Surrogate-model predictions for known or invented materials (not calculations)

According to ML-r²SCAN, Ta2V3Ru (Cmmm) has an unscreened plasma frequency of 5.13 eV.

According to ML-r²SCAN, Mg2PtSn (P4/mmm) has a modulus of elasticity in shear of 18.1 GPa.

According to ML-HSE, Hg4O2(SO4)(OH)2 (P-1) has a predicted band gap E_g of 2.85 eV.

At the ML-r²SCAN level, SrNiIrCu (R3m) shows a predicted band gap E_g of 0.00 eV.

At the ML-r2SCAN+rVV10 with HSE06 band edges level, the CaWO4 (001)/Cu (001) interface shows a barrier height Φ_Bn of 1.06 eV.

At the ML-PBEsol+SOC level, Sc3AuZn2 (P-3m1) shows an electron-phonon resistivity at 300 K of 45.6 μΩ cm.

At the ML-r2SCAN+rVV10 level, amorphous Te73La27 oxide (remark: a learned potential made the glass) shows a modulus of elasticity in tension of 44.1 GPa.

At the ML-r²SCAN level, Sc5MoN6 (C2/m) shows a predicted band gap E_g of 0.04 eV.

According to ML-HSE, the (001) face of Ba2Ca(HAsO4)2(H2AsO4)2 (P2_1/c) (from the bulk band edges) has an IP of 8.12 eV.

According to ML-r²SCAN, a neutral missing oxygen atom in PbPdNpO6 (P-31c) (under oxygen-rich conditions) has a ΔE_f of 1.98 eV.

At the ML-r²SCAN level, a-HfSiO4 covered by W3Bi (remark: a learned potential made the glass) shows a work of separation W_sep without relaxation of 0.21 J m-2.

At the ML-r2SCAN+rVV10 level, cesium tungstate (C2/m) shows a predicted band gap E_g of 5.20 eV.